Surrogate-model predictions

Crystal; Method; Remark; Work of separation [J/m²]
strontium(0001)/thallium indium ditelluride (100); ML-estimated r2SCAN+rVV10; this method failed a lab check: work of separation; 1.3
P-31c Ti6O(0001) on R-3m Ba3Nb2O8(0001); ML-estimated r2SCAN+rVV10; this method failed a lab check: work of separation; 1.2
MgPd(110)/aluminum(100); ML-estimated r2SCAN+rVV10; -; 2.5
Fm-3m Cu(111) on Pm-3m NdCd(110); ML-estimated r2SCAN+rVV10; -; 2.5
cubic tantalum nitride (100)/Sc3InN(100); ML-estimated r2SCAN+rVV10; -; 4.2
HgCdTe2(100) [zincblende (110)]/strontium stannate (001); ML-estimated r2SCAN+rVV10; -; 0.7
HfW2(111)/copper(100); ML-estimated r2SCAN+rVV10; -; 4.2
yttrium dihydride (110)/sodium arsenide (10-10); ML-estimated r2SCAN+rVV10; this method failed a lab check: work of separation; 0.9